# Approximate values from a learned model

Crystal & Symmetry & System & Method & Remark & Result \\
\hline
Ga2Sr3O6 & C2 & - & ML-evGW0 & - & estimated energy gap 5.67 eV \\
Ge/In0.75Ga0.25P on In0.25Ga0.75As(001) & - & - & ML-HSE06 + SOC & this method failed a lab check & valence band offset ΔE_v (positive if lower in In0.75Ga0.25P) 0.98 eV \\
Ni9TaY2 & P4/mmm & - & ML-r²SCAN & - & estimated energy gap 0.00 eV \\
β-Al0.5In0.5GaO3/β-Al0.5In0.25Ga1.25O3 heterostructure grown on β-Al0.25Ga1.75O3(001) & - & - & an ML model of a dielectric-dependent hybrid + SOC & this method failed a lab check & valence band offset ΔE_v (positive if lower in β-Al0.5In0.25Ga1.25O3) 0.17 eV \\
Be2ZnGa4P4Se3 & C2 & (11-1) surface, from the bulk band edges & ML-r2SCAN+rVV10 & - & ionization potential 5.65 eV \\
Y(0001)/ML GeSe & - & - & ML-r2SCAN+rVV10 with HSE06 band edges & this method failed a lab check & electron barrier height 1.00 eV \\
AgIrCs2H6 & P-3m1 & - & ML-r²SCAN & - & effective mass (holes) 7.7 m₀ \\
NiCu2Nb7 & I-42d & - & ML-r²SCAN & without LO-TO splitting & highest-frequency Γ mode without LO–TO splitting 280 1/cm \\
MnLaSbO6 & P312 & - & ML-r2SCAN, quasi-harmonic to first order & - & r2SCAN-calculated average linear thermal expansivity at T = 300 K 4.0 ppm/°C \\
GaN/a-Sn0.6Ge0.4O2 interface & - & - & ML-r2SCAN with hybrid band edges & a learned potential made the glass; this method failed a lab check & conduction band offset ΔE_c (positive if lower in GaN) -0.74 eV \\
RuAlCa2Se6 & C2/m & - & ML-r2SCAN+U & - & effective mass (holes) 0.95 m₀ \\
V (vanadium) & P63/mmc & dilute Cu impurity & ML-r²SCAN & - & heat of solution ΔH_sol from the pure element 0.25 eV \\
ordered NaIn0.5Al0.5Sn2 & C2 & - & ML-r²SCAN & - & CBM effective mass 0.236 m₀ \\
Zn(OH)2 & P-3m1 & - & ML-r2SCAN and r2SCAN+rVV10 & - & high-frequency dielectric constant ε_∞ 3.05 \\
LiFrS & P4/nmm & - & ML-r2SCAN+rVV10 & - & CBM effective mass 0.32 m₀ \\
Sn2C3N6 & R3c & - & ML-r²SCAN & - & effective mass (holes) 2.46 m₀ \\
Zr(0001) coating on zircon-structured YVO4(110) & - & - & ML-r2SCAN+rVV10 with HSE06 band edges & - & electron barrier height 0.36 eV \\
melt-quenched amorphous Ge–Sb–Te–Se (18 at.% Ge, 28 at.% Sb, 50 at.% Te and 4 at.% Se) & - & - & ML-r2SCAN+rVV10 & a learned potential made the glass & E 22.9 GPa \\
(Y,Dy)O_x-inserted amorphous SiO2/HfO2 (inserted cations: 75% Y, 25% Dy) & - & - & ML-r²SCAN & a learned potential made the glass; this method failed a lab check; the HfO2 is largely crystalline & shift in threshold voltage -0.390 V \\
HfCaN2 & Fd-3m & neutral missing calcium atom, under calcium-rich conditions & ML-r²SCAN & - & energy of formation 5.87 eV \\
tetragonal InGaAs2(100) [zincblende (110)] grown on monoclinic Ga2O3(100) & - & - & ML-r2SCAN+rVV10 & this method failed a lab check & work of separation 0.40 J m⁻² \\
Cu4MgBa3 (0001) & P-6m2 & - & ML-GGA-PBEsol & - & surface energy γ 0.37 J m⁻² \\
SrSbO2F & P21/m & - & ML-r²SCAN & - & estimated energy gap 3.26 eV \\
Pd(111) coating on rock salt-structured LiF(001) & - & - & ML-r2SCAN+rVV10 with HSE06 band edges & - & electron barrier height 6.60 eV \\
Ce(111) coating on monazite-structured LaPO4(010) & - & - & ML-r2SCAN+rVV10 & this method failed a lab check & work of separation 0.96 J m⁻² \\
AgTa2KB2O9 (100) & P213 & from the bulk band edges & ML-HSE & - & ionization potential 7.67 eV \\
Na5Ca2AlP4O16 & Cc & - & ML-HSE & - & estimated energy gap 6.62 eV \\
rhombohedral AlF3(10-14) contacted by tetragonal TaO2(100) & - & - & ML-r2SCAN+rVV10 with HSE06 band edges & this method failed a lab check & electron barrier height 3.41 eV \\
Zr6TeSe17 & P-6 & - & ML-TASK & - & estimated energy gap 0.69 eV \\
Y7Ir2S2 & Pmmm & - & ML-r²SCAN & - & shear modulus 35.3 GPa \\
a-Nb–Fe–B (41 at.% Nb, 20 at.% Fe and 39 at.% B) & - & - & ML-r²SCAN & a learned potential made the glass & density (d) 7.41 g/cm^3 \\
Ta3V deposited on a-HfO2, with 7 interfacial O atoms per nm² & - & - & ML-r²SCAN & a learned potential made the glass; this method failed a lab check & effective workfunction Φ_eff 3.98 eV \\